Estimates, from a fitted model

# ML-estimated average volume per atom [Å³]; ML-estimated formation enthalpy [eV/atom]; ML-estimated melting point [kelvins]; ML-estimated hardness [HV]
DyRu₂O₂ (dysprosium ruthenium oxide): 13.00, -1.76, 2000, 693
barium hexafluorophosphate: 14.71, -3.15, 440, 140
SI$_8$Cl$_8$O: 34.6, -0.26, 300, 79
Ba$_3$Ho$_3$Fe$_9$O$_{19}$: 14.14, -2.42, 1900, 500
Ni$_{10}$GaO$_3$: 10.56, -0.57, 1500, 506
MgP$_5$: 19.56, -0.34, 1100, 536
Cl$_{11}$Co$_2$CsGeLi$_4$: 22.5, -1.63, 680, 160
La$_2$MoSe$_4$O$_{14}$: 14.58, -1.90, 1000, 320
Tl$_4$Ge$_2$Se$_5$: 28.3, -0.39, 730, 77
Sr4Zr2Nb2O13: 13.63, -3.42, 2700, 800
ScH$_{10}$N$_2$Cl$_5$O: 13.29, -1.04, 490, 80
Hf$_{10}$Zr$_7$In$_2$P$_{10}$: 18.17, -1.21, 2200, 900
Ce$_3$SiNi$_2$F$_3$ (space group #146): 17.60, -2.32, 1600, 636
Ho$_3$Ta$_3$Ag$_2$Ge$_6$S$_{19}$: 21.0, -0.98, 1300, 280
Eu4Sn2Au7: 23.4, -0.75, 1300, 250
La5Al3: 29.6, -0.39, 1200, 230
WCl (space group #166): 20.9, -0.43, 1000, 250
NaBiF4: 14.33, -2.61, 920, 150
Ga$_2$Mo$_6$Se$_6$: 20.6, -0.49, 1300, 290
RbNiCO$_3$F: 13.26, -1.90, 1200, 340
Ta$_{0.5}$Ti$_{0.5}$Pd: 15.78, -0.43, 1900, 350
NdB2Ni2N (space group I4/mmm): 11.24, -0.74, 1800, 1200
NaPr$_2$HfO$_6$ (space group #14): 13.91, -3.43, 2200, 800
AgGeSb: 23.5, 0.02, 700, 330
LiTaSi$_2$O$_6$: 11.58, -2.95, 1700, 1200
LiMgI3 (space group P63/mmc): 31.4, -1.33, 710, 90
Mg$_{0.7}$Be$_{0.3}$WO$_4$: 10.73, -2.57, 1500, 900
Li$_2$CrH$_2$Cl$_5$O: 17.16, -1.57, 610, 160
SrNb$_4$O$_{11}$: 13.10, -2.99, 1800, 790
Sr3Tm2(PS4)4: 23.4, -1.32, 1200, 250
SrLi$_2$Mg$_2$Ge$_2$: 21.5, -0.48, 1200, 310
Co$_{31}$Si$_{12}$: 10.84, -0.34, 1400, 900